# Learned estimates of DFT results

Y₂Sc₂Ga₂O (No. 160), (112̄0) slab by ML-r²SCAN -> electron work function 2.93 eV